Machine-learning estimates, not calculations

Q: What does ML-r2SCAN+rVV10 give for TiAl(101) on VB(101) (CrB structure) (remark: this method has passed no lab check, and failed one on pairs that react)?
A: The work of separation is 4 J/m².

Task: estimate the ML-r2SCAN+rVV10 result for Pnma LaCrO3(100) on I-42d CuBS2(101).
Answer: work of separation 1.15 J/m²

Task: estimate the ML-r2SCAN+rVV10 result for a LuPd(110) (Pm-3m)/TiSb2(110) (I4/mcm) stack.
Answer: work of separation 2.22 J/m²

Task: estimate the ML-r2SCAN+rVV10 result for a TiC(100) (Fm-3m)/VTc(111) (Pm-3m) stack.
Answer: work of separation 3.27 J/m²